Values estimated by a neural network for possibly hypothetical materials.

With ML-r²SCAN, we obtain for ordered Na₀.₅Li₀.₅SnRh in Cm a Drude plasma frequency of 4.04 eV.
With ML-r2SCAN+rVV10, we obtain for Ba2 Ir1 N1 Pd1 in P4/mmm a Drude plasma frequency of 3.93 eV.
Calculations on Ga2 Ni2 Si1 in P-3m1 with ML-r²SCAN yield a Drude plasma frequency of 5.51 eV.
With ML-r2SCAN+rVV10, we obtain for Co2ZrGa in Fm-3m a Drude plasma frequency of 3.90 eV.
Calculations on Cs2Y7Si8Ni3Ir8 in P4/mmm with ML-r²SCAN yield a Drude plasma frequency of 2.58 eV.
With ML-r²SCAN, we obtain for Bi5 Ca1 Y4 in I4/m a Drude plasma frequency of 2.71 eV.
With ML-r²SCAN, we obtain for LaTa2Ir2 in I4/mmm a Drude plasma frequency of 4.29 eV.
With ML-r²SCAN, we obtain for Au2 Ba8 Cu9 La1 Zn4 in R3 a Drude plasma frequency of 2.18 eV.
With ML-r²SCAN, we obtain for Co2 Pd1 Y3 in P4/mmm a Drude plasma frequency of 3.88 eV.
Calculations on As3 Bi4 in R-3m with ML-r2SCAN+rVV10 yield a Drude plasma frequency of 3.46 eV.
With ML-r²SCAN, we obtain for Fe1 Hf1 Mn1 Si2 Zr1 in Pmc2₁ a Drude plasma frequency of 1.93 eV.
With ML-r²SCAN, we obtain for Ca2 Ge2 Pd17 Zn2 in P4/mmm a Drude plasma frequency of 3.66 eV.